According to ML-r2SCAN+rVV10 with HSE06 band edges, Pmn21 Cu2MgSiSe4(010) on P42/mnm SnO2(100) has a valence band offset of Cu2MgSiSe4 with respect to SnO2 of 2.82 eV.
According to ML-DFT (r2SCAN), HfNbSn (I4/mmm) has a predicted energy band gap of 0.00 eV.
According to ML-DFT (r2SCAN), Nd2MgMnO6 (#14) has an electron effective mass of 2.58 m_0.
According to ML-r2SCAN+rVV10, the (001) surface of BiPa2O3 (P-4m2) has a surface formation energy of 1.05 J m-2.
According to ML-DFT (r2SCAN), CaTiGa3N4 (#144) has a static dielectric constant κ of 16.9.
At the ML-DFT (r2SCAN) level, the amorphous HfO2/Zn3Ta interface (remark: a learned potential made the glass) shows an unrelaxed interfacial separation energy per unit area of 1.18 J m-2.
At the ML-DFT (r2SCAN) level, the (10-10) surface of Y6Ni2Ag (P-31m) shows a work function Φ of 2.98 eV.
At the ML-optB86b-vdW level, ordered Ho2C2Br0.4Cl0.6 (#44) (remark: 4f levels left out) shows a predicted energy band gap of 0.00 eV.